Task: estimate the ML-HSE06 with spin–orbit coupling result for an In0.75Al0.25As0.9375P0.0625/AlxGa1−xAs (x = 0.9375) heterostructure on a (001) InP substrate (remark: this method failed a lab check).
Answer: conduction band offset ΔE_c (positive if lower in the first layer) 0.44 eV

Task: estimate the ML-HSE06 with spin–orbit coupling result for a Si1−xGex (x = 0.3125)/Si0.875Ge0.0625Sn0.0625 heterostructure on a (001) Ge substrate (remark: this method failed a lab check).
Answer: conduction band offset ΔE_c (positive if lower in the first layer) -0.07 eV

Q: What does ML-HSE06 with spin–orbit coupling give for a ZnSe1−xTex (x = 0.375)/AlAs1−xSbx (x = 0.75) heterostructure on a (001) InP substrate (remark: this method failed a lab check)?
A: The conduction band offset ΔE_c (positive if lower in the first layer) is 0.22 eV.

Q: What does ML-HSE06 with spin–orbit coupling give for an InxGa1−xAs (x = 0.4375)/Al0.0625Ga0.9375As0.75Sb0.25 heterostructure on a (001) InP0.5625Sb0.4375 substrate (remark: this method failed a lab check)?
A: The conduction band offset ΔE_c (positive if lower in the first layer) is 0.24 eV.

Q: What does ML-HSE06 with spin–orbit coupling give for an AlxGa1−xAs (x = 0.875)/ZnS1−xSex (x = 0.875) heterostructure on a (001) Zn0.75Cd0.25Se substrate (remark: this method failed a lab check)?
A: The conduction band offset ΔE_c (positive if lower in the first layer) is -0.21 eV.

Q: What does ML-HSE06 with spin–orbit coupling give for an InP/AlxGa1−xAs (x = 0.5) heterostructure on a (001) GaAs substrate (remark: this method failed a lab check)?
A: The conduction band offset ΔE_c (positive if lower in the first layer) is 0.56 eV.

Q: What does ML-HSE06 with spin–orbit coupling give for a GaSb/CdS1−xTex (x = 0.375) heterostructure on a (001) InP substrate (remark: this method failed a lab check)?
A: The conduction band offset ΔE_c (positive if lower in the first layer) is -0.72 eV.

Q: What does ML-HSE06 with spin–orbit coupling give for In0.0625Al0.875Ga0.0625Sb/Al0.375Ga0.625Sb on InP(001) (remark: this method failed a lab check)?
A: The conduction band offset ΔE_c (positive if lower in the first layer) is 0.09 eV.

Task: estimate the ML-HSE06 with spin–orbit coupling result for a HgxZn1−xS (x = 0.5625)/GaAs1−xPx (x = 0.5) heterostructure on a (001) GaAs substrate (remark: this method failed a lab check).
Answer: conduction band offset ΔE_c (positive if lower in the first layer) 1.11 eV

Task: estimate the ML-HSE06 with spin–orbit coupling result for an InxAl1−xAs (x = 0.625)/In0.4375Ga0.5625As0.5625P0.4375 heterostructure on a (110) InP substrate (remark: this method failed a lab check).
Answer: conduction band offset ΔE_c (positive if lower in the first layer) -0.27 eV

Q: What does ML-HSE06 with spin–orbit coupling give for an In0.4375Ga0.5625As0.75P0.25/InAs1−xPx (x = 0.5) heterostructure on a (110) GaSb substrate (remark: this method failed a lab check)?
A: The conduction band offset ΔE_c (positive if lower in the first layer) is 0.17 eV.

Q: What does ML-HSE06 with spin–orbit coupling give for an In0.5Al0.1875Ga0.3125As/Al0.8125Ga0.1875As0.4375Sb0.5625 heterostructure on a (001) InP substrate (remark: this method failed a lab check)?
A: The conduction band offset ΔE_c (positive if lower in the first layer) is 0.80 eV.

Q: What does ML-HSE06 with spin–orbit coupling give for a ZnxCd1−xSe (x = 0.5625)/InxGa1−xAs (x = 0.4375) heterostructure on a (001) Zn0.625Cd0.375Se substrate (remark: this method failed a lab check)?
A: The conduction band offset ΔE_c (positive if lower in the first layer) is -0.21 eV.

Task: estimate the ML-HSE06 with spin–orbit coupling result for an AlxGa1−xAs (x = 0.125)/GaAs1−xPx (x = 0.25) heterostructure on a (001) GaAs substrate (remark: this method failed a lab check).
Answer: conduction band offset ΔE_c (positive if lower in the first layer) 0.06 eV

Q: What does ML-HSE06 with spin–orbit coupling give for a Ge/Hg0.3125Cd0.0625Mg0.625S heterostructure on a (110) Si substrate (remark: this method failed a lab check)?
A: The conduction band offset ΔE_c (positive if lower in the first layer) is -0.24 eV.

Task: estimate the ML-HSE06 with spin–orbit coupling result for an InxGa1−xAs (x = 0.8125)/In0.25Al0.3125Ga0.4375Sb heterostructure on a (110) In0.5625Ga0.4375As substrate (remark: this method failed a lab check).
Answer: conduction band offset ΔE_c (positive if lower in the first layer) 0.81 eV